Rough figures, taken from calculations and perturbed at random.

The approximate DFT (r2SCAN) value of the complex binding energy for (N_O–Zr_La)⁶⁺ formed from N_O⁵⁺ + Zr_La⁺ (positive = bound) for a nitrogen–zirconium defect pair (N_O–Zr_La) in A-type La2O3 (remark: the host may rearrange around N_O–Zr_La(+6); N_O–Zr_La(+6) may not be converged; the host may rearrange around N_O(+5); N_O(+5) may not be converged) is 0.32 eV.
Turning to Al on Hf's site next to interstitial Cu in monoclinic HfO2 (P21/c), the approximate hybrid DFT (HSE06) complex binding energy for (Al_Hf–Cu_i)⁰ formed from Al_Hf⁻ + Cu_i⁺ (positive = bound) amounts to 1.48 eV.
System: an arsenic–boron defect pair (As_Si–B_Si) in Si-I; functional: approximate hybrid DFT (HSE06); complex binding energy for Fermi energy at mid-gap (positive = bound): 0.5 eV.
This section concerns La on Zr's site next to La on Zr's site in HfZrO4 (Pc, an ordered alloy) (remark: La_Zr–La_Zr(0) has rearranged away from the named sites; the host may rearrange around La_Zr–La_Zr(0)), whose complex binding energy for (La_Zr–La_Zr)⁰ formed from La_Zr⁰ + La_Zr⁰ (positive = bound) in approximate hybrid DFT (HSE06) is about 0.42 eV.
In approximate hybrid DFT (HSE06), the complex binding energy for Fermi level at the host's own trapped electron's level (positive = bound) associated with an aluminum–nitrogen defect pair (Al_Si–N_O) in ZrSiO4 (I41/amd) is -0.67 eV.
The complex binding energy for (H_i–H_i)²⁺ formed from H_i⁺ + H_i⁺ (positive = bound) for interstitial H next to interstitial H in cubic Sc2O3 (Ia-3), according to approximate PBE0, is -0.11 eV.
We consider a fluorine–hydrogen defect pair (F_i–H_i) in bixbyite In2O3 (Ia-3) (remark: F_i can rearrange into a lower defect), for which the approximate hybrid DFT (HSE06) complex binding energy for Fermi energy at mid-gap (positive = bound) is 0.37 eV.
The approximate PBE0 value of the complex binding energy for (Hf_Si–P_Si)⁻ formed from Hf_Si⁰ + P_Si⁻ (positive = bound) for a hafnium–phosphorus defect pair (Hf_Si–P_Si) in beta-Si3N4 is about 1.04 eV.
This section concerns a phosphorus–vacancy defect pair (P_N–V_Ga) in wurtzite GaN (remark: P_N–v_Ga can rearrange into a lower defect), whose complex binding energy for (P_N–V_Ga)⁻ formed from P_N⁰ + V_Ga⁻ (positive = bound) in approximate hybrid DFT (HSE06) is 2.39 eV.
The value we adopt for the approximate DFT (r2SCAN) complex binding energy for (Al_Ge–Al_Ge)⁺ formed from Al_Ge⁰ + Al_Ge⁺ (positive = bound) of an aluminum–aluminum defect pair (Al_Ge–Al_Ge) in alpha-quartz GeO2 (remark: the host may rearrange around Al_Ge–Al_Ge(+1); a lower state of Al_Ge–Al_Ge(+1) may be missing) is about 0.4 eV.
The complex binding energy for (P_C–V_C)²⁺ formed from P_C⁺ + V_C⁺ (positive = bound) obtained with approximate hybrid DFT (HSE06) for P on C's site next to a vacancy of C in 4H-SiC (P63mc) is about -0.02 eV.
When a fluorine–fluorine defect pair (F_i–F_i) in diamond-cubic Ge is treated with approximate DFT (r2SCAN), the complex binding energy for (F_i–F_i)⁰ formed from F_i⁻ + F_i⁺ (positive = bound) is 0.9 eV.
Next is a hydrogen–hydrogen defect pair (H_i–H_i) in rock-salt MgO, where approximate hybrid DFT (HSE06) puts the complex binding energy for Fermi energy at mid-gap (positive = bound) at about -0.58 eV.
The value we adopt for the approximate DFT (r2SCAN) complex binding energy for (Hf_Zr–V_O)⁻ formed from Hf_Zr⁰ + V_O⁻ (positive = bound) of Hf on Zr's site next to a vacancy of O in monoclinic ZrO2 (P21/c) is 0.04 eV.
